These calculated values have been blurred a little, so none is exact.

The predicted Ec − ε(0/−) for a lanthanum-on-aluminum substitution complexed with a titanium-on-aluminum substitution (La_{Al}–Ti_{Al}) in alpha-aluminum(III) oxide (R-3c, No. 167), using approximate HSE06 hybrid DFT, is 2.13 eV.
Our approximate HSE06 hybrid DFT estimate of the ε(−/2−) − Ev for a lithium-on-gallium substitution complexed with a scandium-on-gallium substitution (Li_{Ga}–Sc_{Ga}) in GaN (gallium mononitride) is about 1.24 eV.
This section concerns a beryllium-on-aluminum substitution complexed with a sulfur-on-nitrogen substitution (Be_{Al}–S_{N}) in AlN (aluminium nitride) (remark: at or just beyond a band edge in HSE06), whose Ec − ε(0/−) in approximate PBE0 is 0.72 eV.
The entry for interstitial magnesium (Mgᵢ) diffusion in GaAs (gallium monoarsenide) (q = +2) records the approximate HSE06 hybrid DFT barrier to long-range migration in three dimensions as 1.29 eV.
Approximate r2SCAN meta-GGA solute energy measured from the principal interface site (substitutional for As, third In₀.₅Ga₀.₅As atomic plane) for N in place of As at the interface of In0.5Al0.5As on In0.5Ga0.5As(001) (1.44×10¹⁴ per cm²): about 0.7 eV.
For the scandium–vacancy pair moving on the gallium sublattice in GaN (gallium mononitride) (q = -3), the migration barrier within the (0 0 1) plane expected from approximate r2SCAN meta-GGA is about 2.51 eV.
The entry for a carbon-on-oxygen substitution complexed with a titanium-on-zirconium substitution (C_{O}–Ti_{Zr}) in monoclinic zirconium(IV) oxide (P2₁/c, No. 14) records the approximate PBE0 ε(2+/2−) − Ev as 3.47 eV.
When the junction between PbZrO₃ and BaZrO₃ (substrate: BaZrO₃(001)) (remark: this method failed a lab check: barrier for electrons) is treated with approximate dielectric-dependent hybrid + spin-orbit coupling, the ΔEc (second layer relative to the first layer) is 1.29 eV.
The approximate r²SCAN+rVV10 number for the work per unit area to rigidly separate the interface of monolayer ZrS₃/Ag(110) is 0.6 J/m².
Property: Eb for neutral pair from neutral constituents (energy released on pairing); system: a magnesium-on-silicon substitution complexed with a copper interstitial (Mg_{Si}–Cuᵢ) in alpha-quartz silicon(IV) oxide (P3₂21, No. 154) (remark: Mg_Si–Cu_i(0) can rearrange into a lower defect; Mg_Si–Cu_i can rearrange into a lower defect; the host may rearrange around Mg_Si(0)); approximate HSE06 hybrid DFT value: 8.3 eV.
Within approximate HSE06 + spin-orbit coupling, the ΔEc (second layer relative to the first layer) for the junction between In₀.₅Al₀.₅As₀.₈₇₅Sb₀.₁₂₅ and AlSb (substrate: GaSb(001)) comes to about 0.83 eV.
As for 1L-SnSe/1L-ZnPS₃ (remark: this method failed a lab check: barrier for holes), the ΔEv (bottom layer relative to the top layer) with approximate r²SCAN+rVV10 with HSE06 band edges comes out at -2.49 eV.
The approximate PBE0 number for the ε(+/−) − Ev of Ge on La's site next to Y on La's site in hexagonal La2O3 (P-3m1) (remark: Ge_La–Y_La(-1) has rearranged away from the named sites; the host may rearrange around Ge_La–Y_La(-1)) is about 3.7 eV.
Going by approximate r²SCAN+rVV10 with HSE06 band edges, the ΔEc (film relative to the substrate) for tetragonal SrO₂(001) on a HfO₂(001) [Pbca] substrate should be about -0.92 eV.
